Estimated by a model fitted to DFT

surrogate r²SCAN+rVV10 gives NbPd3(112)/CuAu3(100) a separation work of 3.38 J/m².